Task: estimate the ML-r2SCAN+rVV10 result for tetragonal CuTl2LiTe2S2 (P4/mmm).
Answer: Pugh ratio (K/G) 3.23

Q: What does ML-r2SCAN+U give for triclinic VSeO4F (P-1)?
A: The Pugh ratio (K/G) is 1.34.

Q: What does ML-DFT (r2SCAN) give for ZnSn2Al5 (Immm)?
A: The Pugh ratio (K/G) is 4.43.

Task: estimate the ML-DFT (r2SCAN) result for rhombohedral Ti3Sc5N8 (R-3m).
Answer: Pugh ratio (K/G) 1.27